These calculated values have been blurred a little, so none is exact.

For the selenium–vacancy pair moving on the silicon sublattice in 3C-SiC (F-43m, +1 charge state, unpaired electrons: 1), the approximate r²SCAN three-dimensional migration energy is 6.4 eV.
Question: For N migration by the vacancy mechanism in Al2O3 (R-3c, corundum, on O's site, paired with a vacancy of O, charge +1), what is the three-dimensional migration energy in approximate HSE06? Answer: about 2.90 eV.
The approximate r²SCAN [0 0 1] migration barrier for lanthanum diffusing interstitially in zircon-type HfSiO4 (I4_1/amd, +3 charge state) is 2.53 eV.
If you need the three-dimensional migration energy for nickel diffusing interstitially in tetragonal SrTiO3 (I4/mcm, +2 charge state) (remark: At the highest saddle the closed shell isn't the lowest electronic state; If the spin changes on the way, to 2 unpaired electrons, the barrier in r2SCAN could be as low as 1.77 eV; If the spin changes on the way, to 2 unpaired electrons, the barrier in HSE06 could be as low as 1.78 eV), approximate HSE06 gives 3.5 eV.
Entry for the tin–vacancy pair moving on the tantalum sublattice in WC-type TaN (P-6m2): approximate r²SCAN migration barrier at least along [0 0 1] = 4.1 eV.
We consider Zr migration by the interstitial mechanism in BN (P63/mmc, hexagonal, charge +2, unpaired electrons: 2), for which the approximate HSE06 migration barrier in the (0 0 1) plane is about 0.48 eV.
